Estimated by a model fitted to DFT

formula & method & remark & work of separation [J/m²] \\
\hline
monoclinic CuAl(001)/orthorhombic LaLuO3(001) junction & ML-predicted r²SCAN+rVV10 & this method failed a lab check: work of separation & 1.83 \\
B2 TlCl(110)/tetragonal ScVO4(101) junction & ML-predicted r²SCAN+rVV10 & - & 0.84 \\
cubic BAs(111)B/trigonal Nd2O2Se(0001) junction & ML-predicted r²SCAN+rVV10 & - & 1.28 \\
Fd-3m NdPt2(100) on Fm-3m NaCl(110) & ML-predicted r²SCAN+rVV10 & this method failed a lab check: work of separation & 0.76 \\